Surrogate-model predictions

1. Fe(110) on W-ended W2B(001) (CuAl2 structure): ML-r2SCAN+rVV10 (remark: this method has passed no lab check, and failed one on pairs that react) separation work 5.65 J/m^2